crystalline Nb$_{3}$Ta gate on a-HfSiO$_{4}$
functional: ML-r²SCAN
remark: a learned potential made the glass
unrelaxed work of separation: 2.30 J/m²

Gd$_{8}$ZrTe$_{17}$ (Cmcm), neutral Te vacancy defect (Vac$_{\mathrm{Te}}$), Te-rich conditions
functional: ML-r²SCAN
formation energy: 0.96 eV

CaMgC$_{2}$O$_{6}$ (10$\bar{1}$4) [R$\bar{3}$] on ZnTe (111)A [F$\bar{4}$3m], coincidence cell 2
functional: ML-r2SCAN+rVV10 with HSE06 band edges
valence offset (film less substrate): -3.85 eV

MnH2P3O10·2H2O (P2/c, #13)
functional: ML-HSE06
estimated band gap: 3.46 eV

ScInS3 (R3c), interstitial S
functional: ML-HSE06
remark: further charges may be stable
transition level above valence band (+1/0): 0.70 eV

Hg3MgS4 (I-42m), (110) surface
functional: ML-r2SCAN+rVV10
surface energy: 0.46 J/m2

HfSnSe3 (R-3)
functional: ML-r2SCAN+rVV10
estimated band gap: 0.71 eV

Ba2BrClF2 (Pm), at 300 K
functional: ML-r2SCAN+rVV10
isotopically pure lattice thermal conductivity: 2.01 W/(m K)

Hf2Si3Se (Cmcm)
functional: ML-r2SCAN+rVV10
estimated band gap: 0.00 eV

Mg$_{16}$OS$_{15}$ (I$\bar{4}$3m)
functional: ML-HSE06
estimated band gap: 4.15 eV

Na$_{9}$Sr$_{6}$ZrP$_{3}$O$_{20}$ (Pmn2$_{1}$)
functional: ML-r²SCAN
electronic permittivity: 2.77

ZrSiS (001) [P4/nmm]/HfO$_{2}$ (010) [Pbca] interface
functional: ML-r2SCAN+rVV10 with HSE06 band edges
remark: this method failed a lab check
electron barrier: 1.83 eV